Estimates for ideal, clean interfaces

Pt(100) (Fm-3m) covered by La(111) (Fm-3m) by surrogate r2SCAN+rVV10 => interface separation energy 4.9 J m⁻²
NbIr(101) (P4/mmm) covered by In(001) (I4/mmm) by surrogate r2SCAN+rVV10 => interface separation energy 2.4 J m⁻²
Bi2Se3O10(110) (C2/c) covered by AgSbF6(110) (Ia-3) by surrogate r2SCAN+rVV10 => interface separation energy 0.4 J m⁻²
ThN(111) (Fm-3m) covered by NiSi2(111) (Fm-3m) by surrogate r2SCAN+rVV10 => interface separation energy 3.9 J m⁻²
Bi(0001) (R-3m) covered by Co2FeAl(100) (Fm-3m) by surrogate r2SCAN+rVV10 => interface separation energy 1.8 J m⁻²
Sn(100) in contact with LiF(110) by surrogate r2SCAN+rVV10 (remark: this method failed a lab check: a work of adhesion's change between two substrates) => work of interfacial separation per unit area 0.3 J m⁻²
AlGaAs2(100) (P-4m2) [zincblende (110)] covered by LiZnP(110) (F-43m) by surrogate r2SCAN+rVV10 => interface separation energy 1.7 J m⁻²
NbAs2(20-1) (C2/m) covered by Nb3Al2C(100) (P4_132) by surrogate r2SCAN+rVV10 => interface separation energy 2.8 J m⁻²
P4/nmm LaSF(101) on Cmcm Sr3Sn2O7(100) by surrogate r2SCAN+rVV10 => interface separation energy 0.8 J m⁻²
Be(0001) in contact with N-terminated Ti3AlN(111) by surrogate r2SCAN+rVV10 (remark: this method has passed no lab check, and failed one on pairs that react) => work of interfacial separation per unit area 3.2 J m⁻²
Ba3SiO5(112) (I4/mcm) covered by Ni2Ge(001) (Pnma) by surrogate r2SCAN+rVV10 (remark: this method failed a lab check: work of separation) => interface separation energy 0.7 J m⁻²
BaZrO3(110) (Pm-3m) covered by Ir3Ge7(110) (Im-3m) by surrogate r2SCAN+rVV10 (remark: this method failed a lab check: work of separation) => interface separation energy 1.4 J m⁻²